Learned estimates of DFT results.

Q: What does an ML model of the study of a defect (r2SCAN, against HSE06's band edges) give for interstitial Mg in YSc3O6 in P21/m (remark: further charges may be stable)?
A: The defect's formation energy in mid-gap, under the growth that favours it is -1.3 eV.

Q: What does ML-r2SCAN with HSE06 band edges give for an O vacancy in orthorhombic Ca$_{2}$SnO$_{4}$ in Pna2$_{1}$, No. 33 (optimal growth conditions for forming the defect) (remark: further charges may be stable)?
A: The formation energy with Fermi level in mid gap is 0.8 eV.